Surrogate-model predictions

At the ML-r2SCAN+rVV10 level, pyrite-type CuS2(110)/L12 NbIr3(110) shows an interfacial work of separation of 4.06 J m-2.